| crystal | method | density [g cm⁻³] |
|---|---|---|
| a-Ga–Ge–As–Se–S (6 at.% Ga, 25 at.% Ge, 11 at.% As, 4 at.% Se and 54 at.% S) | an ML model of a learned potential | 3.19 |
| a-Ga–Ge–As–Se–S (7 at.% Ga, 7 at.% Ge, 16 at.% As, 60 at.% Se and 10 at.% S) | an ML model of a learned potential | 4.05 |
| a-Si-La-Al-O-N (cation ratio Si:La:Al = 70:22:8, N/(N+O) = 0.09) | an ML model of a learned potential | 3.35 |
| a-Si-Ta-O-N (cation ratio Si:Ta = 74:26, N/(N+O) = 0.4) | an ML model of a learned potential | 4.17 |
| a-Mg-Si-O-N (cation ratio Mg:Si = 56:44, N/(N+O) = 0.18) | an ML model of a learned potential | 2.78 |
| a-YSiAlOx (Y:Si:Al = 39:39:22) | an ML model of a learned potential | 3.64 |
| a-Si-La-O-N (cation ratio Si:La = 81:19, N/(N+O) = 0.37) | an ML model of a learned potential | 3.50 |
| amorphous silicon zirconium oxide (Si0.79Zr0.21O2) | an ML model of a learned potential | 2.68 |
| a-Si-Al-Sc-O-N (cation ratio Si:Al:Sc = 75:13:12, N/(N+O) = 0.3) | an ML model of a learned potential | 2.72 |
| a-Si-Mg-Sr-O-N (cation ratio Si:Mg:Sr = 46:38:16, N/(N+O) = 0.36) | an ML model of a learned potential | 3.17 |
| a-Ge–Sb–S (13 at.% Ge, 10 at.% Sb and 77 at.% S) | an ML model of a learned potential | 2.70 |
| a-SiScOx (Si:Sc = 66:34) | an ML model of a learned potential | 2.63 |
| a-Ge–Sb–Se–S (8 at.% Ge, 16 at.% Sb, 50 at.% Se and 26 at.% S) | an ML model of a learned potential | 4.09 |
| a-Ga–Si–Te–Se (8 at.% Ga, 15 at.% Si, 33 at.% Te and 44 at.% Se) | an ML model of a learned potential | 4.30 |
| a-Ge–Sb–Te–S (12 at.% Ge, 9 at.% Sb, 27 at.% Te and 52 at.% S) | an ML model of a learned potential | 3.88 |
| a-Ga–Ge–As–S (30 at.% Ga, 19 at.% Ge, 18 at.% As and 33 at.% S) | an ML model of a learned potential | 4.08 |
| a-Si–Sb–S (6 at.% Si, 14 at.% Sb and 80 at.% S) | an ML model of a learned potential | 2.65 |
| a-MgTaAlOx (Mg:Ta:Al = 56:22:22) | an ML model of a learned potential | 4.69 |
| a-AlSiTiOx (Al:Si:Ti = 74:21:5) | an ML model of a learned potential | 2.78 |
| a-Si-Y-O-N (cation ratio Si:Y = 82:18, N/(N+O) = 0.38) | an ML model of a learned potential | 3.15 |
| a-TaSiMgTiOx (Ta:Si:Mg:Ti = 50:25:15:10) | an ML model of a learned potential | 5.15 |
| a-AlLaScSiOx (Al:La:Sc:Si = 37:34:23:6) | an ML model of a learned potential | 4.48 |
| a-Ge–Sb–Te (20 at.% Ge, 31 at.% Sb and 49 at.% Te) | an ML model of a learned potential | 5.84 |
| amorphous Ge31Al22Sb47 | an ML model of a learned potential | 5.02 |